Surrogate-model predictions for real and hypothetical materials.

compound & symmetry & functional & hole mass [m_e] \\
\hline
NaMn(CO)$_3$ & P2$_1$/c & ML-r2SCAN & 12.3 \\
BaGa$_3$TeF$_{14}$ & Cmc2$_1$ & ML-r2SCAN & 20.2 \\
C$_{16}$H$_{30}$Y$_2$V$_2$O$_2$ & P$\bar{1}$ & ML-r2SCAN+rVV10 & 22.2 \\
Ba5YMn3NiO14 & P1 & ML-r2SCAN+U & 12.0 \\
Cs$_2$TlCl$_5$ & Pnma & ML-r2SCAN+rVV10 & 5.2 \\
AlHF$_2$ & C2/c & ML-r2SCAN & 2.89 \\
ordered Mg$_{0.5}$Cd$_{0.5}$S$_{0.5}$Se$_{0.5}$ & P2$_1$/c & ML-r2SCAN+rVV10 & 1.30 \\
Ag$_4$SiP$_8$ & I4$_1$/a & ML-r2SCAN & 0.88 \\
La$_4$ThSe$_4$S$_4$ & I$\bar{4}$ & ML-r2SCAN+rVV10 & 1.10 \\
CuMgO2 & Pc & ML-r2SCAN & 3.6 \\
CuGaP$_2$Cl$_4$ & P2/m & ML-r2SCAN+rVV10 & 3.6 \\
Rb$_3$LiPu$_3$Ag$_2$S$_9$ & C2/m & ML-r2SCAN+rVV10 & 1.90 \\